Approximate values: calculated results with some random noise added.

If approximate r2SCAN meta-GGA is used for silver containing dissolved iodine at 850 kelvin, the resulting grain-boundary segregation free energy ΔG_seg is -0.6 eV.
The barrier height for electrons going from Mo0.5W0.5Se2 to PtTe2 for a vertical platinum ditelluride/Mo0.5W0.5Se2 heterostructure of monolayers, according to approximate r²SCAN+rVV10 with HSE06 band edges, is -0.48 eV.
Within the approximate r2SCAN meta-GGA approximation, the metastable (0/−) level relative to the valence band maximum for the complex formed by an yttrium atom occupying an aluminum lattice site and a germanium atom occupying an aluminum lattice site in α-aluminum(III) oxide (R-3c) takes the value 4.4 eV.
We consider vacancy-assisted diffusion of substitutional selenium on sulfur sites in zinc-blende ZnS (F-43m, q=0) (remark: The r2SCAN search in 64 sites also met a path whose top is at only about 2.9 eV; The lowest form's or the saddle's largest moves, in the smaller cell and then in HSE06, add up to over 0.8 Å, so HSE06's value is less sure), for which the approximate r2SCAN meta-GGA maximum saddle-point energy of jumps in which the solute moves is 2.74 eV.
As for the complex formed by a vacant germanium site and an antimony atom occupying a silicon lattice site in zinc-blende Si0.5Ge0.5 (an ordered alloy) (remark: Sb_Si–v_Ge(0) can rearrange into a lower defect; Sb_Si–v_Ge can rearrange into a lower defect; v_Ge(0) can rearrange into a lower defect), the association energy (> 0 is attractive) for neutral pair from neutral constituents with approximate HSE06 hybrid DFT comes out at 1.99 eV.
Q: What is the approximate HSE06 hybrid DFT (+/0) level relative to the valence band maximum for Ge on Zr's site next to Sc on Zr's site in monoclinic ZrO2 (P21/c) (remark: the host may rearrange around Ge_Zr–Sc_Zr(+1))? A: about 0.4 eV.
The (−/2−) level relative to the valence band maximum for the complex formed by a tantalum atom occupying a hafnium lattice site and a magnesium atom occupying a hafnium lattice site in monoclinic hafnium(IV) oxide (P21/c), according to approximate HSE06 hybrid DFT, is 5.05 eV.
The entry for Ge on (001)-oriented Si0.25Ge0.75 with P occupying Ge or Si lattice sites at the interface (1.59×10¹⁴ per cm²) (remark: the alloy is an ordered stand-in) records the approximate r2SCAN meta-GGA segregation energy from bulk Si0.25Ge0.75 as 0.05 eV.
The table lists the approximate r²SCAN+rVV10 work of separation for a Sc5Si3(10-10) [P63/mcm]/NdSF(001) [P4/nmm] junction (remark: this method failed a lab check: work of separation) as 1.49 J/m^2.
Within approximate HSE06 hybrid DFT, the impurity energy at the interface relative to the Si interior for substitutional Tl on the Si site at the GaP/Si(001) interface (1.69×10¹⁴ per cm²) comes to about -0.73 eV.
For a system consisting of the complex formed by a strontium atom occupying a zirconium lattice site and a strontium atom occupying a zirconium lattice site in monoclinic zirconium(IV) oxide (remark: the host may rearrange around Sr_Zr–Sr_Zr(0); the host may rearrange around Sr_Zr–Sr_Zr(-2)), the approximate PBE0 (0/2−) level relative to the valence band maximum is about 1.72 eV.
[approximate HSE06 hybrid DFT] The E_mig along [1 0 0] for B migration by the interstitial mechanism in HfO2 (Pca21, polar orthorhombic, charge -1) is 1.24 eV.
This section concerns silver containing dissolved gold at 750 kelvin, whose GB segregation energy at the energetically preferred site in approximate r2SCAN meta-GGA is about -0.11 eV.
Property: Φ_Bn shift; system: sample 14 of the contact of amorphous Ti0.50Si0.50 on silicon with Si replaced by Se at plane 2, site 1 (4 Si neighbours); approximate r²SCAN (VASP, unrelaxed, k points: 4) value: -0.31 eV.
Based on approximate LDA (Quantum ESPRESSO, on a learned potential's structure), the per-defect segregation energy for the Ru(20-23) GB with O_i at site 3 is estimated at about -0.9 eV.
